Crystal  Space group  Case  Theory  Remark  Result
amorphous Si87Ca13 oxynitride with 52% N  -  -  ML-r²SCAN+rVV10  a learned potential made the glass  mass density (ρ) 2.79 g/cm3
SrLaSi2  Pmc21  -  ML-r2SCAN  -  plasma energy 2.26 eV
Cd3SbI2Cl  Pm  -  ML-r2SCAN  -  shear modulus 5.8 GPa
AgCoAl2Se4  #121  (001) face, from the bulk band edges  ML-r2SCAN  -  ionisation energy 5.59 eV